Surrogate-model predictions for possibly hypothetical materials:

Calculations on Bi2OSe2 (Ibam) with ML-r2SCAN+rVV10 shifted to the HSE06 gap yield a predicted onset above band gap of 0.31 eV.
With ML-r2SCAN+rVV10 shifted to the HSE06 gap, we obtain for C4H10Ge16O8 (P-1, No. 2) a predicted onset above band gap of 0.22 eV.
With ML-r2SCAN+rVV10 shifted to the HSE06 gap, we obtain for Te13H15ClO7 (P1) a predicted onset above band gap of 0.11 eV.
With ML-r2SCAN+rVV10 shifted to the HSE06 gap, we obtain for C7H16N6O3 (P-1) a predicted onset above band gap of 0.06 eV.
Calculations on Li5In2Ga4GeSe12 (P-1, No. 2) with ML-r2SCAN shifted to the HSE06 gap yield a predicted onset above band gap of 0.26 eV.
Calculations on ReSbO6 (R-3, No. 148) with ML-r2SCAN shifted to the HSE06 gap + SOC yield a predicted onset above band gap of 0.23 eV.
Calculations on RbV2SbO8 (P-3, No. 147) with ML-r2SCAN shifted to the HSE06 gap yield a predicted onset above band gap of 0.13 eV.
With ML-r2SCAN+rVV10 shifted to the HSE06 gap, we obtain for TlSnSbSe3 (P3m1, No. 156) a predicted onset above band gap of 0.28 eV.